| crystal | space group | system | functional | remark | result |
|---|---|---|---|---|---|
| triclinic Y4Ta12O35S | P1 | - | ML-r²SCAN | - | electron effective mass m* 2.00 m_e |
| amorphous Si69Ba31 oxynitride with 43% N | - | - | ML-r2SCAN+rVV10 | a learned potential made the glass | modulus of elasticity in tension 82 GPa |
| columbium | - | dilute Mo impurity | ML-r²SCAN | - | solution energy referenced to the solute's elemental chemical potential -0.27 eV |
| interface of Al0.75Ga0.25As0.4375P0.5625 with InSb, coherently strained to (001)-oriented GaAs | - | - | ML-HSE06 + SOC | this method failed a lab check | barrier height for holes going from Al0.75Ga0.25As0.4375P0.5625 to InSb -1.94 eV |